Output of a DFT surrogate for possibly hypothetical materials:

AlGaO3 (space group R32, #155), Ga-site Si; ML-r²SCAN with HSE06 band edges (remark: further charges may be stable); (+/0) defect level above the top of the valence band 6.0 eV
orthorhombic LiC(011) deposited on cubic LaRu2(111); ML-r²SCAN+rVV10 (remark: this method failed a lab check); work of separation per unit area 1.6 J m⁻²
F in hcp Co at 400 K; ML-r²SCAN; grain boundary segregation free energy -1.2 eV
GeRa2Te4(001) slab (space group Pnma, #62); ML-r²SCAN+rVV10; VBM depth below vacuum 4.4 eV
RbS2Sn (space group I-42m, #121); ML-r²SCAN+rVV10; formation energy per atom -0.9 eV per atom
F3O3Rb2Re(101) slab (space group Pnma, #62), from the bulk band edges; ML-r²SCAN+rVV10; VBM depth below vacuum 6.8 eV
Gd7O12Y (space group I2_12_12_1, #24); ML-r²SCAN and HSE06; ε_s 14
tetragonal SrMoO4(101)/tetragonal Rb2HgO2(101) heterostructure; ML-r²SCAN+rVV10 with HSE06 band edges; valence band offset (SrMoO4 relative to Rb2HgO2) -1.4 eV
Ba2N2Ru (space group I4/mmm, #139), Ru_Ba–Ba_Ru double antisite, charge: 0; ML-r²SCAN; total energy change on exchanging the positions of two nearby atoms 5.8 eV
Fe2MoNa4O8W (space group I4mm, #107); ML-r²SCAN+U; estimated bandgap 1.4 eV
Cl6KY (space group R-3m, #166); ML-r²SCAN+U; formation energy per atom -1.9 eV per atom
C3H (space group R-3m, #166); ML-r²SCAN; clamped-ion permittivity ε_∞ computed with the r2SCAN functional 4.6